Approximate values from a learned model for possibly hypothetical materials (not calculations)

With ML-r2SCAN, we obtain for Br2 F4 Te1 Tl2 in I4/mmm, tetragonal a r2SCAN band gap before spin-orbit correction of 2.5 eV.
Calculations on K4Lu3Mn3AuS10 in P21 with ML-r2SCAN yield a r2SCAN band gap before spin-orbit correction of 1.1 eV.
Calculations on barium nickel titanium oxide (Ba2NiTiO5) in P4/mmm, tetragonal with ML-r2SCAN yield a r2SCAN band gap before spin-orbit correction of 1.2 eV.
With ML-r2SCAN, we obtain for C8H5BrN2S in P-1, triclinic a r2SCAN band gap before spin-orbit correction of 2.7 eV.
With ML-r2SCAN, we obtain for calcium zinc oxide (Ca3ZnO4) in P63mc, hexagonal a r2SCAN band gap before spin-orbit correction of 2.9 eV.
With ML-r2SCAN, we obtain for Al2 Ca1 Na2 O11 Si3 in P-1, triclinic a r2SCAN band gap before spin-orbit correction of 5.4 eV.
With ML-r2SCAN, we obtain for yttrium fluoride in Cmcm, orthorhombic a r2SCAN band gap before spin-orbit correction of 8.2 eV.
Calculations on LuNa(TiO3)2 in C2/c with ML-r2SCAN yield a r2SCAN band gap before spin-orbit correction of 4.4 eV.
With ML-r2SCAN, we obtain for Cs5MgZn3Ag5Cl18 in C2/m a r2SCAN band gap before spin-orbit correction of 3.3 eV.
Calculations on lanthanum tantalum oxide (La4Ta2O11) in P-1, triclinic with ML-r2SCAN yield a r2SCAN band gap before spin-orbit correction of 4.2 eV.
With ML-r2SCAN, we obtain for C40H26Br2 in C2, monoclinic a r2SCAN band gap before spin-orbit correction of 2.8 eV.
With ML-r2SCAN, we obtain for C4H4Br4O4Sr3 in Pbcn, orthorhombic a r2SCAN band gap before spin-orbit correction of 4.8 eV.
With ML-r2SCAN, we obtain for K3NaLi2As2 in Pm a r2SCAN band gap before spin-orbit correction of 1.0 eV.
With ML-r2SCAN, we obtain for MnSb2O4 in C2/m a r2SCAN band gap before spin-orbit correction of 1.7 eV.
Calculations on CsInPo2 in I4/mcm with ML-r2SCAN yield a r2SCAN band gap before spin-orbit correction of 1.1 eV.
Calculations on Bi1 F3 O3 Sr3 in Pnma, orthorhombic with ML-r2SCAN yield a r2SCAN band gap before spin-orbit correction of 4.1 eV.